Values estimated by a neural network for possibly hypothetical materials (not calculations).

At the ML-DD-RSH-CAM level, rhodium-site iron (Fe_Rh) in RhSbS (P213, #198) (remark: further charges may be stable) shows a (+1/0) thermodynamic transition level above the valence band edge of 0.03 eV.
At the ML-hybrid DFT (HSE06) level, an interstitial hydrogen atom (H_i) in ZnTiO3 (R-3, #148) (remark: further charges may be stable) shows a (+1/0) thermodynamic transition level above the valence band edge of 3.95 eV.
At the ML-DD-RSH-CAM level, the lithium vacancy (V_Li) in CsLiMgH4 (Pm, #6) (remark: further charges may be stable) shows a (+1/0) thermodynamic transition level above the valence band edge of 1.65 eV.
At the ML-r2SCAN+rVV10 with HSE06 band edges level, C on As's site in Ba3As14 (P21/c) (remark: further charges may be stable) shows a (+1/0) thermodynamic transition level above the valence band edge of 0.40 eV.
According to ML-r2SCAN with HSE06 band edges, Sb vacancy in Sb2Pt3Se8 (Pbam) (remark: further charges may be stable) has a (+1/0) thermodynamic transition level above the valence band edge of 0.32 eV.
At the ML-hybrid DFT (HSE06) level, fluorine-site oxygen (O_F) in ZnPdF6 (R-3, #148) (remark: further charges may be stable) shows a (+1/0) thermodynamic transition level above the valence band edge of 0.68 eV.
At the ML-r2SCAN with HSE06 band edges level, titanium-site molybdenum (Mo_Ti) in Sm2Ti2O5Se2 (I4/mmm, #139) (remark: further charges may be stable; 4f levels left out) shows a (+1/0) thermodynamic transition level above the valence band edge of 0.80 eV.
According to ML-hybrid DFT (HSE06), an interstitial hydrogen atom (H_i) in ZnCdS2 (Pna21, #33) (remark: further charges may be stable) has a (+1/0) thermodynamic transition level above the valence band edge of 2.29 eV.
At the ML-hybrid DFT (HSE06) level, the oxygen vacancy (V_O) in CrO3 (Ama2, #40) (remark: further charges may be stable) shows a (+1/0) thermodynamic transition level above the valence band edge of 2.26 eV.
At the ML-hybrid DFT (HSE06) level, silver-site strontium (Sr_Ag) in Ag2SO3 (P21/c, #14) (remark: further charges may be stable) shows a (+1/0) thermodynamic transition level above the valence band edge of 2.66 eV.
At the ML-DD-RSH-CAM level, As on Si's site in BeSiN2 (I-42d) (remark: further charges may be stable) shows a (+1/0) thermodynamic transition level above the valence band edge of 5.13 eV.
According to ML-r2SCAN with HSE06 band edges, selenium-site fluorine (F_Se) in CuInSeS (Cc, #9) (remark: further charges may be stable) has a (+1/0) thermodynamic transition level above the valence band edge of 0.98 eV.
At the ML-r2SCAN with HSE06 band edges level, an interstitial hydrogen atom (H_i) in Ca3HfZr2N6 (C2/m, #12) (remark: further charges may be stable) shows a (+1/0) thermodynamic transition level above the valence band edge of 1.39 eV.
According to ML-r2SCAN with HSE06 band edges, selenium on the barium site (Se_Ba) in Ba5PdSe4 (I4/mmm, #139) (remark: further charges may be stable) has a (+1/0) thermodynamic transition level above the valence band edge of 0.18 eV.
According to ML-r2SCAN with HSE06 band edges, S on Se's site in K2SeS4 (P41212) (remark: further charges may be stable) has a (+1/0) thermodynamic transition level above the valence band edge of 0.28 eV.
According to ML-r2SCAN with HSE06 band edges, cadmium on the tellurium site (Cd_Te) in Cd2OTe (I-42d, #122) (remark: further charges may be stable) has a (+1/0) thermodynamic transition level above the valence band edge of 0.58 eV.
According to ML-r2SCAN with HSE06 band edges, oxygen-site nitrogen (N_O) in PbS2O3 (Pbca, #61) (remark: further charges may be stable) has a (+1/0) thermodynamic transition level above the valence band edge of 0.91 eV.
According to ML-r2SCAN+rVV10 with HSE06 band edges, tellurium-site chromium (Cr_Te) in beta-Tl2TeO3 (remark: further charges may be stable) has a (+1/0) thermodynamic transition level above the valence band edge of 1.46 eV.
At the ML-DD-RSH-CAM level, an interstitial hydrogen atom (H_i) in Bi7Sb3O18 (P1, #1) (remark: further charges may be stable) shows a (+1/0) thermodynamic transition level above the valence band edge of 3.72 eV.
According to ML-r2SCAN with HSE06 band edges, magnesium-site aluminum (Al_Mg) in MgZnS2 (P-4m2, #115) (remark: further charges may be stable) has a (+1/0) thermodynamic transition level above the valence band edge of 3.76 eV.
At the ML-hybrid DFT (HSE06) level, the molybdenum vacancy (V_Mo) in SrMoO4 (I41/a, #88) (remark: further charges may be stable) shows a (+1/0) thermodynamic transition level above the valence band edge of 2.63 eV.
According to ML-hybrid DFT (HSE06), interstitial H in CaV2O6 (C2/m) (remark: further charges may be stable) has a (+1/0) thermodynamic transition level above the valence band edge of 2.51 eV.
According to ML-hybrid DFT (HSE06), a native fluorine interstitial (F_i) in BaTe2F10 (C2/c, #15) (remark: further charges may be stable) has a (+1/0) thermodynamic transition level above the valence band edge of 2.13 eV.
At the ML-hybrid DFT (HSE06) level, Ce on Al's site in Al2SiTe (I-42d) (remark: further charges may be stable) shows a (+1/0) thermodynamic transition level above the valence band edge of 0.37 eV.
According to ML-r2SCAN+rVV10 with HSE06 band edges, In on Zn's site in CdZnTe2 (I-42d) (remark: further charges may be stable) has a (+1/0) thermodynamic transition level above the valence band edge of 1.81 eV.
According to ML-r2SCAN with HSE06 band edges, an interstitial lithium atom (Li_i) in V2O3(SeO4)2 (C2/c, #15) (remark: further charges may be stable) has a (+1/0) thermodynamic transition level above the valence band edge of 2.71 eV.
According to ML-DD-RSH-CAM, beryllium-site aluminum (Al_Be) in Zn3BeSe4 (P-43m, #215) (remark: further charges may be stable) has a (+1/0) thermodynamic transition level above the valence band edge of 3.47 eV.
At the ML-hybrid DFT (HSE06) level, zinc-site manganese (Mn_Zn) in tri-alpha-PbO2-type ZnTa2O6 (remark: further charges may be stable) shows a (+1/0) thermodynamic transition level above the valence band edge of 2.23 eV.
At the ML-r2SCAN with HSE06 band edges level, B on Si's site in FeGeSi30 (P1) (remark: further charges may be stable) shows a (+1/0) thermodynamic transition level above the valence band edge of 0.04 eV.
According to ML-hybrid DFT (HSE06), Cd vacancy in CsPrCdS3 (Cmcm) (remark: further charges may be stable; 4f levels left out) has a (+1/0) thermodynamic transition level above the valence band edge of 0.78 eV.
According to ML-r2SCAN with HSE06 band edges, F on S's site in Nb3Ge2S5 (I-43m) (remark: further charges may be stable) has a (+1/0) thermodynamic transition level above the valence band edge of 0.69 eV.
At the ML-r2SCAN+rVV10 with HSE06 band edges level, the strontium vacancy (V_Sr) in K2Na4BaSr2O6 (P-3m1, #164) (remark: further charges may be stable) shows a (+1/0) thermodynamic transition level above the valence band edge of 0.51 eV.